Values estimated by a neural network for real and hypothetical materials (not calculations):

P$\bar{3}$m1 hafnium disulfide (0001)/P2$_1$/c barium orthotitanate (010) interface; ML-r²SCAN+rVV10 with HSE06 band edges; valence band lineup (HfS$_2$ measured from Ba$_2$TiO$_4$) -0.7 eV
PrPd₃Be₂ (space group No. 65); ML-PBEsol; bulk elastic modulus 134 GPa
Mn$_6$MoS$_8$ (space group P6$_3$mc, No. 186), (21$\bar{3}$0) surface; ML-r2SCAN; surface formation energy 0.6 J/m2
bcc Nb, Ti at infinite dilution; ML-r2SCAN; enthalpy of dissolution of the solute from its elemental form 0.2 eV
amorphous Ta/Zr-doped B$_2$O$_3$ (7 cation % Ta and 7 cation % Zr); ML-r²SCAN+rVV10 (remark: a learned potential made the glass); Young's modulus 40 GPa
H12C17N2O3 (space group P-4m2); ML-r²SCAN+rVV10; electron effective mass m* 6 mₑ
Sc$_{12}$In$_3$As$_3$P$_2$S$_4$ (space group I$\bar{4}$2m, No. 121), neutral vacant S site, S-rich; ML-r²SCAN+rVV10; ΔE$_f$ 5.0 eV
Tl$_2$CdSiSe$_4$ (space group Pmn2$_1$, No. 31), vacant Tl site; ML-HSE06 (remark: further charges may be stable); transition level ε(0/-) measured from the VBM 0.0 eV